Surrogate-model predictions for possibly hypothetical materials (not calculations).

Formula  Space group  Case  Method  Result
Y3MgNi14 (11-26)  R3m, no. 160  -  an ML model of the study of adsorption in HSE06+D4 (starting from r2SCAN's structures)  ΔE_S* (HSE06+D4) -3.2 eV
SrPtBi2 (010)  Cmmm, no. 65  -  ML-RPBE  ΔE_H (RPBE) 0.2 eV
V2MnSi6 (121)  Immm, no. 71  -  ML-RPBE  ΔE_N (RPBE) -0.6 eV
Nb2GeMn (10-10)  P6_3/mmc, no. 194  -  ML-RPBE  ΔE_O (RPBE) -1.7 eV
Ga3Fe8Co24Pt (110)  I4/mmm, no. 139  -  ML-RPBE  ΔE_O (RPBE) -0.3 eV
Sr4Ta5B8Ir4Rh7  Cmmm  (110) surface  ML-RPBE  ΔE_N (RPBE) -1.3 eV
Ba2PdPt4In3  P-4m2  (001) surface  ML-RPBE  ΔE_N (RPBE) 1.2 eV
Cr3MnMg2  P4mm  (101) surface  ML-RPBE  energy of adsorption of OH (GGA-RPBE) -1.5 eV
CaPdAgZn (10-17)  R3m, no. 160  -  ML-r²SCAN  ΔE_OH* (r2SCAN) -1.6 eV
MgSiP2 (211)  I-42d, no. 122  -  an ML model of the study of adsorption in HSE06+D4 (starting from r2SCAN+rVV10's structures)  ΔE_S* (HSE06+D4) -1.0 eV
Rb3Sc7O12 (001)  C2/m, no. 12  -  an ML model of the study of adsorption in HSE06 (starting from r2SCAN+rVV10's structures)  H adsorption energy (HSE06) 0.6 eV
Ni2In2Ge (10-10)  P-3m1, no. 164  -  ML-r²SCAN  adsorption energy E_ads of O at the r2SCAN level 0.6 eV